Calculated results with some random noise added

approximate hybrid DFT (HSE06) predicts that the O_N-v_Ga associate in wurtzite GaN has a pair binding energy (O_N• + v_Ga× -> (O_N–v_Ga)•, energy cost of separating the pair) of 1.12 eV. approximate hybrid DFT (HSE06) gives the Mg_Al-v_Al associate in θ-Al2O3 (remark: Mg_Al–v_Al(-3) may not be converged; Mg_Al–v_Al can rearrange into a lower defect) a transition level ε(-2/-3) measured from the VBM of 1.66 eV. approximate hybrid DFT (HSE06) predicts that the F_O-Mg_Zr associate in monoclinic ZrO2 (remark: the host may rearrange around F_O–Mg_Zr(+1)) has a pair binding energy (F_O• + Mg_Zr× -> (F_O–Mg_Zr)•, energy cost of separating the pair) of 0.7 eV. approximate hybrid DFT (HSE06) predicts that the Ba_Hf-v_O associate in monoclinic HfO2 has a transition level ε(-1/-2) measured from the VBM of 5.22 eV. approximate DFT (r2SCAN) predicts that interstitial Zr diffusion in orthorhombic Si2N2O (doubly positive, unpaired electrons: 2) has an Em along [0 0 1] of 1.57 eV. approximate hybrid DFT (HSE06) predicts that the C_S-C_S associate in molybdenite (MoS2) in P63/mmc has a pair binding energy (neutral pair from neutral constituents, energy cost of separating the pair) of 0.98 eV. approximate DFT (r2SCAN) predicts that migration of the N_O–v_O pair in wurtzite BeO (singly positive) has a migration energy in the (0 0 1) plane of 2.68 eV. approximate hybrid DFT (HSE06) predicts that the As_Si-C_Si associate in 4H-SiC in P63mc has a pair binding energy (As_Si• + C_Si× -> (As_Si–C_Si)•, energy cost of separating the pair) of -0.03 eV. approximate hybrid DFT (HSE06) gives the Al_La-O_i associate in A-type La2O3 (remark: the host may rearrange around Al_La–O_i(+2)) a transition level ε(+2/+1) measured from the VBM of 0.92 eV. approximate hybrid DFT (HSE06) predicts that the B_Si-Ga_Si associate in low quartz (SiO2) has a pair binding energy (B_Si′ + Ga_Si′ -> (B_Si–Ga_Si)′′, energy cost of separating the pair) of -0.76 eV. approximate hybrid DFT (HSE06) predicts that the C_N-Mg_B associate in h-BN in P63/mmc (remark: C_N–Mg_B(-2) has rearranged away from the named sites) has a pair binding energy (C_N′ + Mg_B′ -> (C_N–Mg_B)′′, energy cost of separating the pair) of -0.08 eV. approximate hybrid DFT (HSE06) predicts that interstitial Al diffusion in rocksalt MgO (triply positive) has an E_mig for 3D diffusion of 1.12 eV. approximate hybrid DFT (HSE06) predicts that interstitial Mn diffusion in bixbyite In2O3 (doubly positive, unpaired electrons: 5) has an E_mig for 3D diffusion of 0.66 eV. approximate hybrid DFT (HSE06) predicts that In migration by the vacancy mechanism in Ga2O3 in C2/m (β-phase, on Ga's site, paired with a vacancy of Ga, charge -3) (remark: The r2SCAN search in the smaller supercell gave a path whose top lies 0.4 eV above this path's highest saddle in that same cell) has an Em along [0 1 0] of 2.04 eV. approximate hybrid DFT (HSE06) gives Cu on Ga's site next to In on Ga's site in zinc-blende GaAs in F-43m a transition level ε(0/-1) measured from the VBM of 0.05 eV. approximate hybrid DFT (HSE06) gives interstitial He diffusion in zircon-type ZrSiO4 (net charge 0) an Em along [0 0 1] of 0.28 eV.